Estimates from a network trained on simulations for known or invented materials (not first-principles results)

ML-r²SCAN+rVV10 gives Pt31SnS32 (Imm2, no. 44) (at 300 K) a coherences' conductivity κ_C as a percentage of total lattice thermal conductivity of 1.3.
ML-DFT-r2SCAN predicts that AgCrTeS4 (P2/m) (at 300 K) has a coherences' conductivity κ_C as a percentage of total lattice thermal conductivity of 6.2.
ML-DFT-r2SCAN gives Bi2CdSiO6 (Pbcn, no. 60) (at 300 K) a coherences' conductivity κ_C as a percentage of total lattice thermal conductivity of 44.6.
ML-r²SCAN+rVV10 predicts that CuBe2GaTe4 (I-42m) (at 300 K) has a coherences' conductivity κ_C as a percentage of total lattice thermal conductivity of 0.4.
ML-DFT-r2SCAN predicts that Ba3Lu2N4 (Pnna, no. 52) (at 300 K) has a coherences' conductivity κ_C as a percentage of total lattice thermal conductivity of 20.4.
ML-DFT-r2SCAN gives Li2S2 (P-62m, no. 189) (at 300 K) a coherences' conductivity κ_C as a percentage of total lattice thermal conductivity of 15.9.
ML-DFT-r2SCAN gives Sr2ZnMoO6 (I4/m) (at 300 K) a coherences' conductivity κ_C as a percentage of total lattice thermal conductivity of 31.2.
ML-DFT-r2SCAN predicts that CaCoN3 (C2/m, no. 12) (at 300 K) has a coherences' conductivity κ_C as a percentage of total lattice thermal conductivity of 11.7.
ML-DFT-r2SCAN predicts that ZnCdSi2As4 (I-4) (at 300 K) has a coherences' conductivity κ_C as a percentage of total lattice thermal conductivity of 0.8.
ML-r²SCAN+U gives MnFeZr2O5N (P212121) (at 300 K) a coherences' conductivity κ_C as a percentage of total lattice thermal conductivity of 14.5.
ML-r²SCAN+U predicts that Ba4TcMoO8 (Cmmm, no. 65) (at 300 K) has a coherences' conductivity κ_C as a percentage of total lattice thermal conductivity of 7.4.
ML-r²SCAN+U predicts that BaSr2Mg9O15 (Cmcm, no. 63) (at 300 K) has a coherences' conductivity κ_C as a percentage of total lattice thermal conductivity of 17.5.
ML-r²SCAN+rVV10 predicts that CaAgBiSe3 (P21/m, no. 11) (at 300 K) has a coherences' conductivity κ_C as a percentage of total lattice thermal conductivity of 28.0.
ML-r²SCAN+U predicts that AgFeV2O7 (P-1, no. 2) (at 300 K) has a coherences' conductivity κ_C as a percentage of total lattice thermal conductivity of 38.1.
ML-DFT-r2SCAN gives CaZrSn2O7 (Cmcm, no. 63) (at 300 K) a coherences' conductivity κ_C as a percentage of total lattice thermal conductivity of 11.1.
ML-r²SCAN+rVV10 gives Ba2TiS4 (P21/m, no. 11) (at 300 K) a coherences' conductivity κ_C as a percentage of total lattice thermal conductivity of 11.1.